Estimated by a model fitted to DFT

Q: What does estimated r2SCAN+rVV10 give for tetragonal Ba₂Nb₅O₉(001) deposited on tetragonal magnesium germanium phosphide (001) (remark: this method failed a lab check: work of separation)?
A: The interfacial work of separation is 1.23 J/m^2.

Task: estimate the estimated r2SCAN+rVV10 result for orthorhombic FeAl₆(100) deposited on cubic cobalt monosilicide (110).
Answer: interfacial work of separation 2.98 J/m^2

Q: What does estimated r2SCAN+rVV10 give for orthorhombic Y₄C₅(010) deposited on orthorhombic dicalcium silicate (100) (remark: this method failed a lab check: work of separation)?
A: The interfacial work of separation is 1.48 J/m^2.

Q: What does estimated r2SCAN+rVV10 give for cubic YRh₂(100) deposited on orthorhombic gadolinium orthogallate (100) (remark: this method failed a lab check: work of separation)?
A: The interfacial work of separation is 2.22 J/m^2.

Task: estimate the estimated r2SCAN+rVV10 result for tetragonal NbPd₃(112) deposited on hexagonal nickel arsenide (101̄0).
Answer: interfacial work of separation 2.73 J/m^2

Q: What does estimated r2SCAN+rVV10 give for the interface between rhodium(111) and rhombohedral trifluoride-structured aluminum fluoride (101̄0) (remark: this method failed a lab check: a work of adhesion's change between two substrates)?
A: The interfacial work of separation is 0.25 J/m^2.

Task: estimate the estimated r2SCAN+rVV10 result for cubic Co₂FeAl(110) deposited on cubic AuZn(100).
Answer: interfacial work of separation 3.05 J/m^2

Task: estimate the estimated r2SCAN+rVV10 result for cubic SrHg(111) deposited on trigonal tantalum hemicarbide (011̄1).
Answer: interfacial work of separation 1.86 J/m^2

Task: estimate the estimated r2SCAN+rVV10 result for hexagonal magnesium(101̄0) deposited on tetragonal Ag₂BaGeS₄(110) (remark: this method failed a lab check: work of separation).
Answer: interfacial work of separation 1.27 J/m^2

Task: estimate the estimated r2SCAN+rVV10 result for hexagonal osmium(101̄1) deposited on tantalum nitride (101̄1) [P6̄2m].
Answer: interfacial work of separation 4.52 J/m^2

Q: What does estimated r2SCAN+rVV10 give for tetragonal titanium hydride (112) deposited on hexagonal tantalum diboride (101̄1)?
A: The interfacial work of separation is 2.48 J/m^2.

Q: What does estimated r2SCAN+rVV10 give for the interface between lithium(110) and WC-ended ζ-Fe2N-structured ditungsten carbide (110) (remark: this method has passed no lab check, and failed one on pairs that react)?
A: The interfacial work of separation is 2.72 J/m^2.